Estimated by a model fitted to DFT

Im-3m Li(110) on Fd-3m LaMg2(110) by surrogate r2SCAN+rVV10 -> work per unit area to separate the interface into two free surfaces 1.28 J m⁻²
Re(0001)/Ti-terminated Mn5Si3-type Ti$_5$Si$_3$(0001) by surrogate r2SCAN+rVV10 (remark: this method has passed no lab check, and failed one on pairs that react) -> reversible work per unit area to separate the interface into two free surfaces 4.06 J m⁻²
orthorhombic BaCl$_2$(100)/cubic BP(110) interface by surrogate r2SCAN+rVV10 -> work per unit area to separate the interface into two free surfaces 0.67 J m⁻²
C2/m Ni3Sn4(100) on R-3m Sr2NI(0001) by surrogate r2SCAN+rVV10 (remark: this method failed a lab check: work of separation) -> work per unit area to separate the interface into two free surfaces 0.63 J m⁻²
orthorhombic FeSe$_2$(101)/tetragonal AgLaOS(102) interface by surrogate r2SCAN+rVV10 -> work per unit area to separate the interface into two free surfaces 0.82 J m⁻²
Cu(111)/Sn-terminated 211 MAX-type Zr$_2$SnC(0001) by surrogate r2SCAN+rVV10 (remark: this method has passed no lab check, and failed one on pairs that react) -> reversible work per unit area to separate the interface into two free surfaces 2.67 J m⁻²
Pm-3m YPt3(110) on Fd-3m CoAl2O4(100) by surrogate r2SCAN+rVV10 (remark: this method failed a lab check: work of separation) -> work per unit area to separate the interface into two free surfaces 2.52 J m⁻²
Pm-3m Ni3Si(110) on Ia-3 In2O3(110) by surrogate r2SCAN+rVV10 (remark: this method failed a lab check: work of separation) -> work per unit area to separate the interface into two free surfaces 2.96 J m⁻²
P4/mbm Hf3Si2(111) on Pm-3m SrTiO3(100) by surrogate r2SCAN+rVV10 (remark: this method failed a lab check: work of separation) -> work per unit area to separate the interface into two free surfaces 2.28 J m⁻²
face-centered cubic Al(100)/cubic SrZrO$_3$(110) interface by surrogate r2SCAN+rVV10 (remark: this method failed a lab check: work of separation) -> work per unit area to separate the interface into two free surfaces 1.4 J m⁻²
monoclinic TaTe$_2$(20$\bar{1}$)/cubic YZn(110) interface by surrogate r2SCAN+rVV10 -> work per unit area to separate the interface into two free surfaces 1.42 J m⁻²
Fd-3m LaNi2(100) on P63/mmc V2GaC(0001) by surrogate r2SCAN+rVV10 -> work per unit area to separate the interface into two free surfaces 3.73 J m⁻²
cubic LuRh$_2$(111)/cubic CoSi$_2$(111) interface by surrogate r2SCAN+rVV10 -> work per unit area to separate the interface into two free surfaces 4.36 J m⁻²
P-3m1 Zr5Te6(11-20) on I-42m Zr3GeO8(001) by surrogate r2SCAN+rVV10 (remark: this method failed a lab check: work of separation) -> work per unit area to separate the interface into two free surfaces 1.88 J m⁻²
Fm-3m VN(100) on P63mc ZnS(10-10) by surrogate r2SCAN+rVV10 (remark: this method failed a lab check: work of separation) -> work per unit area to separate the interface into two free surfaces 0.6 J m⁻²
cubic ScB$_{12}$(110)/cubic CoSi$_2$(110) interface by surrogate r2SCAN+rVV10 -> work per unit area to separate the interface into two free surfaces 4.02 J m⁻²
WC-type ZrTe(11$\bar{2}$0)/tetragonal NbP(101) interface by surrogate r2SCAN+rVV10 -> work per unit area to separate the interface into two free surfaces 2.22 J m⁻²
cubic LaRu$_2$(111)/face-centered cubic Pd(111) interface by surrogate r2SCAN+rVV10 -> work per unit area to separate the interface into two free surfaces 3.6 J m⁻²
cubic V$_3$Sn(100)/orthorhombic CsS(101) interface by surrogate r2SCAN+rVV10 (remark: this method failed a lab check: work of separation) -> work per unit area to separate the interface into two free surfaces 1.6 J m⁻²
tetragonal Zr$_3$Ge(100)/CsCl-type VTc(100) interface by surrogate r2SCAN+rVV10 -> work per unit area to separate the interface into two free surfaces 4.81 J m⁻²
α-Ti$_3$SiC$_2$(0001)/B35 CoSn(0001) interface by surrogate r2SCAN+rVV10 -> work per unit area to separate the interface into two free surfaces 4.66 J m⁻²
hexagonal Pt$_2$B(0001)/cubic GaAs(111)B interface by surrogate r2SCAN+rVV10 (remark: this method failed a lab check: work of separation) -> work per unit area to separate the interface into two free surfaces 2.57 J m⁻²
hexagonal MoC(11$\bar{2}$0)/hexagonal MoS$_2$(0001) interface by surrogate r2SCAN+rVV10 (remark: this method failed a lab check: work of separation) -> work per unit area to separate the interface into two free surfaces 1.02 J m⁻²
P6/mmm YB2(10-11) on Fm-3m PaN(111) by surrogate r2SCAN+rVV10 -> work per unit area to separate the interface into two free surfaces 2.78 J m⁻²
D8m W$_5$Si$_3$(100)/orthorhombic Nb$_5$B$_6$(010) interface by surrogate r2SCAN+rVV10 -> work per unit area to separate the interface into two free surfaces 3.28 J m⁻²
cubic Pd$_{13}$Te$_3$(111)/hexagonal HfB$_2$(10$\bar{1}$1) interface by surrogate r2SCAN+rVV10 -> work per unit area to separate the interface into two free surfaces 3.79 J m⁻²
rhombohedral Bi(0001)/tetragonal Nb$_4$O$_5$(101) interface by surrogate r2SCAN+rVV10 -> work per unit area to separate the interface into two free surfaces 1.1 J m⁻²
AgMg(110) on Si-ended Mo5Si3(110) (W5Si3 structure) by surrogate r2SCAN+rVV10 (remark: this method has passed no lab check, and failed one on pairs that react) -> reversible work per unit area to separate the interface into two free surfaces 2.01 J m⁻²
Fm-3m Ca(111) on P63/mmc Ti3Al(0001) by surrogate r2SCAN+rVV10 -> work per unit area to separate the interface into two free surfaces 2.16 J m⁻²
Fm-3m LaMg3(110) on Ama2 Sr2SnS4(100) by surrogate r2SCAN+rVV10 (remark: this method failed a lab check: work of separation) -> work per unit area to separate the interface into two free surfaces 1.64 J m⁻²
P4/mmm TaRu(110) on P63/mmc Cr2AlC(0001) by surrogate r2SCAN+rVV10 -> work per unit area to separate the interface into two free surfaces 5.38 J m⁻²
cubic V$_3$Sn(110)/tetragonal NbPd$_3$(101) interface by surrogate r2SCAN+rVV10 -> work per unit area to separate the interface into two free surfaces 5.3 J m⁻²